Machine-learning estimates, not calculations

Within ML-r2SCAN+rVV10, tetragonal CoGa3(100) on a cubic Xe(100) substrate (remark: this method failed a lab check: work of separation) is found to have a work of separation of 0.22 J/m².

Within ML-r2SCAN+rVV10, P42/mnm SnO2(100) on R3m Ga3PO7(11-20) is found to have a work of separation of 1.29 J/m².

Cu(111) deposited on Sc-terminated ScB2(11−21) was studied in ML-r2SCAN+rVV10 (remark: this method has passed no lab check, and failed one on pairs that react), where its work of separation equals 2.43 J/m².

Within ML-r2SCAN+rVV10, Fm-3m TbTe(100) on I41/amd Zr9S2(001) is found to have a work of separation of 1.75 J/m².

Within ML-r2SCAN+rVV10, W5Si3-type V5Si3(110) on a body-centered cubic Ta(110) substrate is found to have a work of separation of 4.85 J/m².

Within ML-r2SCAN+rVV10, cubic Li2Se(110) on a cubic VFeSb(110) substrate is found to have a work of separation of 1.48 J/m².

tetragonal Co2B(211) on a monoclinic MoO2(010) substrate was studied in ML-r2SCAN+rVV10, where its work of separation equals 2 J/m².

Fd-3m LaRu2(100) on P63/mmc Re(0001) was studied in ML-r2SCAN+rVV10, where its work of separation equals 3.84 J/m².